Estimates, from a fitted model

# ML-estimated θ_D [kelvins]; ML-estimated average atomic volume [Å³]; ML-estimated thermal conductivity [W/(m K)]; ML-estimated incompressibility [GPa]; ML-estimated highest phonon frequency [cm⁻¹]
Rh2NbSi2: 400 14.13 20 223 511
Ni3Te16P4 (No. 12): 160 27.3 4.7 29.2 367
PbAgYb: 170 25.2 4.6 57 148
IrNdSi3: 380 17.44 21 132 423
Zr2ON: 480 12.12 28 212 528
Nb0.6V0.2CoSb: 360 17.53 3.9 138 308
Co4SiRu: 440 11.48 14 218 360
Pt3MnB2: 280 12.04 13 226 573
TaTe2Zn: 180 24.4 2.1 49.5 222
BaSc3P6C12: 390 16.00 7.7 54 1669
CoNbSb: 340 17.30 10 156 252
Ti2.1Ni2Sn0.9: 380 14.83 7.5 156 325
As10Au: 230 22.4 2.7 45.4 261
FeLaGe (No. 191): 260 21.1 2.6 71 242
Re2AlYC: 320 15.70 13 187 674
Ga0.4Ni0.6: 380 12.09 24 162 293
Ir4LaAs12 (No. 204): 320 18.69 4.7 143 294
AlTiGe: 480 16.08 21 107 376
Ga2Sn2Na3: 220 26.6 1.5 29.5 243
Rb0.003Na0.027TaS2: 240 19.72 7.6 54 412
Na1.89Al0.98Si0.11Ga0.014: 280 27.7 17 20.3 310
Rh2Hf: 300 15.79 11 215 259
Ir0.58Rh0.36Se1.2S0.8: 270 18.08 5.1 114 382
TaTiVW: 310 16.22 26 190 307
Cu2La3B2N3: 350 14.98 13 126 946
Pt2Ti4O: 320 14.06 2.7 220 463
RbNaZrTe3: 150 34.7 0.63 19.2 223
Nb0.7V1.3Ni0.85S4: 360 16.12 2.7 91 415
LaGeIr: 210 22.0 4.0 119 254
MoC2S5: 230 21.1 4.9 15.7 1285
Al0.399Mn2.261Rh5B2: 370 12.27 14 221 508
Pd0.57W0.43: 350 14.94 29 253 241